Rb$_{2}$BaSn$_{2}$UO$_{9}$ (space group P$\bar{3}$c1, trigonal), temperature: 300 by ML-r²SCAN → mean lattice thermal conductivity with one isotope of each element at 300 K by the Boltzmann equation in r2SCAN 4.9 W/(m K)
NaCaI$_{3}$ (space group Fddd, orthorhombic), (111) surface plane by ML-r²SCAN → ionization energy 6.43 eV
bilayer InTeI by ML-r²SCAN+rVV10 (remark: this method failed a lab check) → work of separation 0.197 J/m²
Ag6U2Mo4S21 (space group P-1) by ML-r²SCAN → formation energy -0.65 eV per atom
amorphous iron-cobalt-boron (77 at.% Fe, 5 at.% Co and 18 at.% B) by ML-r²SCAN (remark: a learned potential made the glass) → density 7.44 g/cm³
TiN(001) on CaSnO3(001) (orthorhombic perovskite structure) by ML-r²SCAN+rVV10 (remark: this method failed a lab check) → work of separation 2.09 J/m²
YTi2Pt (space group R-3m) by ML-r²SCAN → estimated band gap 0.00 eV
crystalline AgRu on amorphous Al2O3 by ML-r²SCAN (remark: a learned potential made the glass; this method failed a lab check) → effective work function 4.43 eV
melt-quenched amorphous Si$_{32.7}$La$_{2.8}$O$_{54.2}$N$_{10.3}$ by ML-r²SCAN (remark: a learned potential made the glass) → estimated gap with tail states 3.63 eV
ZrC(100)/MgSe$_{2}$(110) interface by ML-r²SCAN+rVV10 (remark: this method failed a lab check) → work of separation 0.96 J/m²
AgSe7 (space group Fm-3m), (111) surface by an ML model of the study of adsorption in HSE06+D4 (starting from r²SCAN's structures) → adsorption energy of CO by HSE06+D4 -0.29 eV
amorphous Zr60Hf26Al14 oxynitride with 52% N by ML-r²SCAN with HSE06's shift (remark: a learned potential made the glass; this method failed a lab check) → estimated Tauc gap 3.10 eV